Approximate values from a learned model for real and hypothetical materials

## InGaAs (In fraction 0.9375)/In0.5Al0.5As0.5Sb0.5 heterojunction on a (110) InAs0.75P0.25 substrate
ML-HSE06+SOC results
remark: this method failed a lab check
ΔEv (In0.9375Ga0.0625As relative to In0.5Al0.5As0.5Sb0.5): -0.2 eV

## Al0.1875Ga0.8125As/In0.3125Ga0.6875P on InP(001)
ML-HSE06+SOC results
remark: this method failed a lab check
ΔEv (Al0.1875Ga0.8125As relative to In0.3125Ga0.6875P): 0.2 eV

## Ge/InAlP (In fraction 0.3125) heterojunction on a (001) InP substrate
ML-HSE06+SOC results
remark: this method failed a lab check
ΔEv (Ge relative to In0.3125Al0.6875P): 1.2 eV

## AlAs/In0.3125Ga0.6875As0.1875P0.8125 on GaAs(110)
ML-HSE06+SOC results
remark: this method failed a lab check
ΔEv (AlAs relative to In0.3125Ga0.6875As0.1875P0.8125): -0.2 eV